Estimated by a model fitted to DFT

compound, theory, remark, work of separation [J/m²]
P6₃/mmc Zr₃Al₃C₅(0001) on top of Im3̄m W(111), surrogate r2SCAN+rVV10, -, 3.26
P2₁/c Bi₂O₃(010) on top of P3̄m1 HfSe₂(0001), surrogate r2SCAN+rVV10, -, 0.22
Pm3̄m LiTl(110) on top of P3₂21 SiO₂(101̄0), surrogate r2SCAN+rVV10, this method failed a lab check: work of separation, 2.4
R-3 ZnSnF6(01-12) on P3121 GeO2(10-10), surrogate r2SCAN+rVV10, -, 1.91
Fm3̄m Pd(110) on top of Pm3̄m SrTiO₃(100), surrogate r2SCAN+rVV10, this method failed a lab check: work of separation, 1.71
Fm3̄m MgS(100) on top of Pnma Sb₂Se₃(101), surrogate r2SCAN+rVV10, -, 0.24
Pm3̄m LuMg(100) on top of F4̄3m InAs(100), surrogate r2SCAN+rVV10, this method failed a lab check: work of separation, 3.04
P6₂22 CrSi₂(101̄0) on top of R3̄ Ba₂BiSbO₆(112̄0), surrogate r2SCAN+rVV10, -, 2.45
P4/mmm CoPt(001) on top of Pm3̄m ScRh₃(110), surrogate r2SCAN+rVV10, -, 4.55
P4/mmm Sr₂Nb₅O₉(001) on top of P6₃/mmc YCuO₂(112̄0), surrogate r2SCAN+rVV10, this method failed a lab check: work of separation, 1.64
Pmmn Cu₃Sn(001) on top of P6₃/mmc TiSe(101̄0), surrogate r2SCAN+rVV10, -, 0.92
I4/mmm La₂BiO₂(101) on top of I4/mmm K₂HgO₂(001), surrogate r2SCAN+rVV10, this method failed a lab check: work of separation, 0.7
P2₁/c MoO₂(100) on top of R3̄c Ti₂O₃(011̄2), surrogate r2SCAN+rVV10, -, 3.46
TiSi₂(001) (C54 structure)–Li(110) interface, surrogate r2SCAN+rVV10, "this method has passed no lab check, and failed one on pairs that react", 1.73
Im3̄m Mo(100) on top of Pnma LaRhO₃(001), surrogate r2SCAN+rVV10, this method failed a lab check: work of separation, 4.41
I4/mmm TiGa₃(112) on top of Cmcm CaTi₂O₄(001), surrogate r2SCAN+rVV10, -, 1.84
Im3̄m Nb(110) on top of I4/mcm Cr₅B₃(001), surrogate r2SCAN+rVV10, -, 5.34
R3̄m RbSmSe₂(0001) on top of P4̄2₁m BaSe₃(100), surrogate r2SCAN+rVV10, -, 0.51
P-3m1 AgScSe2(10-14) on P4/nmm CaHBr(001), surrogate r2SCAN+rVV10, -, 0.35
Fd3̄m HfMo₂(100) on top of F4̄3m BN(110), surrogate r2SCAN+rVV10, this method failed a lab check: work of separation, 2.68
P6/mmm FeSn(0001) on P6/mmm TaB2(0001), surrogate r2SCAN+rVV10, -, 4.75
W₂C(111) (ζ-Fe2N type)–W(110) interface, surrogate r2SCAN+rVV10, "this method has passed no lab check, and failed one on pairs that react", 4.83
R3̄m PtCoO₂(0001) on top of R3̄m RbSmS₂(101̄1), surrogate r2SCAN+rVV10, this method failed a lab check: work of separation, 1.97
Pnma Ir₃Si₄(100) on top of P4/mmm FePt(001), surrogate r2SCAN+rVV10, -, 4.25
Fd3̄m TiW(100) [bcc (100)] on top of C2/m Ta₂Te₃(201̄), surrogate r2SCAN+rVV10, -, 1.68
R-3c LaCuO3(11-20) on Fd-3m LaRh2(110), surrogate r2SCAN+rVV10, -, 4.14
Fd-3m Mg2GeO4(110) on P-4m2 HgCdTe2(100) [zincblende (110)], surrogate r2SCAN+rVV10, -, 0.56
Pm-3m TmTl(110) on Pm-3m ThTe(110), surrogate r2SCAN+rVV10, -, 1.91
Fm3̄m TaN(100) on top of Fm3̄m Co₂MnGe(100), surrogate r2SCAN+rVV10, -, 3.43
Fd-3m TiW(100) [bcc (100)] on Pmmn RuB2(001), surrogate r2SCAN+rVV10, -, 4.47
Pm-3m FeRh(100) on Fm-3m BaF2(110), surrogate r2SCAN+rVV10, this method failed a lab check: work of separation, 0.91
Ti-terminated Ti₂AlC(0001) (211 MAX type)–Hf(0001) interface, surrogate r2SCAN+rVV10, "this method has passed no lab check, and failed one on pairs that react", 4.2